# Output of a DFT surrogate for materials that may not exist (not calculations)

ML-r2SCAN gives a neutral O vacancy in SrLa3Ge2Ru2O12 [P1] (O-rich) an E_f of 4.05 eV.
ML-r2SCAN with hybrid band edges gives an InSb channel with an amorphous Al2O3 dielectric (remark: a learned potential made the glass; this method failed a lab check) a CBO (Al2O3 relative to InSb) of 3.38 eV.
ML-r2SCAN+rVV10, without spin-orbit coupling, averaged at 300 K, over all directions predicts that orthorhombic TmLuO3 [Pnma] has a mean hole effective mass m_h* of 1.69 m₀.
ML-r2SCAN predicts that cubic Ba4GdGaRuO9 [P2_13] has an incompressibility of 98 GPa.
an ML model of the study of adsorption in HSE06+D4 (starting from r2SCAN's structures) gives the (010) surface of Pr2ReTcAs3S3 [Immm] a ΔE_N* (HSE06+D4) of 0.88 eV.
ML-HSE06 + SOC gives the InxGa1−xAs (x = 0.75)/AlxGa1−xSb (x = 0.75) interface, pseudomorphic on InAs(110) (remark: this method failed a lab check) a valence band lineup (In0.75Ga0.25As measured from Al0.75Ga0.25Sb) of -0.30 eV.
ML-r2SCAN+rVV10 predicts that monoclinic Zn2BeTe3 [Cc] has a ΔE_f of -0.50 eV atom⁻¹.
ML-r2SCAN with HSE06's shift gives non-crystalline Ga0.75Sn0.2Hf0.05Ox (remark: a learned potential made the glass; this method failed a lab check) an estimated Tauc band gap of 3.10 eV.
ML-r2SCAN predicts that monoclinic Cs2Na2PtO4 [C2/m] has a ΔE_f of -1.26 eV atom⁻¹.
ML-r2SCAN predicts that V3Si2GeCl3 [P21/c] (at 300 K) has a κ_L (isotopically pure) of 7.4 W m⁻¹ K⁻¹.
ML-r2SCAN predicts that SiO2/HfO2 (amorphous, oxide dipole layer with Li/W = 75/25) (remark: a learned potential made the glass; this method failed a lab check; the HfO2 is largely crystalline) has a ΔVt of -0.804 V.
ML-r2SCAN+rVV10 predicts that triclinic Y18HfTa3Bi6Mo3 [P-1] has a shear modulus of elasticity of 36.2 GPa.
ML-r2SCAN gives Ba2Pd5Te3 [Ibam] a plasma frequency ω_p of 2.22 eV.
ML-r2SCAN gives rhombohedral LuZr4Mn7Fe2Sn2 [R-3m] a ΔE_f of -0.20 eV atom⁻¹.
ML-r2SCAN predicts that BaPdCuSi2 [P4/nmm] has a plasma frequency ω_p of 4.66 eV.
ML-r2SCAN gives hexagonal Zr5Si3O [P6_3/mcm] an estimated band-gap energy of 0.00 eV.
ML-r2SCAN+rVV10 predicts that non-crystalline Al0.41Se0.33Ca0.26 (remark: a learned potential made the glass) has a formation energy per atom (E_form) of -1.00 eV atom⁻¹.
ML-r2SCAN gives a single Ag ↔ Sn site swap in tetragonal Ag5Sn7 [I4mm] (charge: 0) an energy required to interchange two atoms on nearby lattice sites of 0.14 eV.
ML-r2SCAN+rVV10 gives SrTe(100)/Lu2Sn2O7(110) (remark: this method failed a lab check) a work of separation W_sep of 0.68 J/m².
ML-r2SCAN predicts that laurionite-type Pb(OH)Br has an electron effective mass of 0.77 m₀.
ML-r2SCAN+rVV10 gives monoclinic KDyZrSe4 [P2/c] an incompressibility of 31.9 GPa.
ML-r2SCAN predicts that triclinic Ta4Ti6Sb2O27 (1 0 3) [P1] has an E_vac − E_VBM of 7.26 eV.
ML-r2SCAN and r2SCAN+rVV10 predicts that triclinic NaH4IO6·H2O [P-1] has a clamped-ion dielectric permittivity ε(∞) of 2.64.
ML-r2SCAN predicts that crystalline WScC2 on top of amorphous ZrO2 (remark: a learned potential made the glass; this method failed a lab check) has a gate electrode EWF of 4.03 eV.
ML-r2SCAN predicts that a solid solution of iron in aluminum at a temperature of 400 K has an intergranular segregation free energy of -0.36 eV.
ML-r2SCAN+rVV10 gives KSi3 [I-4m2] a shear modulus of elasticity of 34.1 GPa.
ML-r2SCAN, with HSE06's ε∞ gives rhombohedral K6Fe2O5 [R32] an ε_s of 8.5.
ML-r2SCAN predicts that the (20-1) surface of GdCu2O4 [C2/c] has an E_vac − E_VBM of 5.07 eV.
ML-HSE06 gives K2S2O8 [P21/c] a clamped-ion dielectric permittivity ε(∞) of 2.15.
an ML model of a dielectric-dependent hybrid + SOC predicts that the LaGaxSc1−xO3 (x = 0.75)/PbHfxSn1−xO3 (x = 0.25) interface, pseudomorphic on AgTa0.25Nb0.75O3(001) (remark: this method failed a lab check) has a conduction band lineup (PbHf0.25Sn0.75O3 measured from LaGa0.75Sc0.25O3) of -2.37 eV.
ML-r2SCAN+rVV10 predicts that non-crystalline Si0.96B0.04Ox (remark: a learned potential made the glass) has a Young's modulus of elasticity of 64 GPa.
an ML model of a dielectric-dependent hybrid + SOC predicts that the β-(AlxIn1−x)2O3 (x = 0.75)/β-Al1.25In0.25Ga0.5O3 interface, pseudomorphic on β-Al0.75In0.5Ga0.75O3(010) (remark: this method failed a lab check) has a valence band lineup (β-Al1.5In0.5O3 measured from β-Al1.25In0.25Ga0.5O3) of -0.12 eV.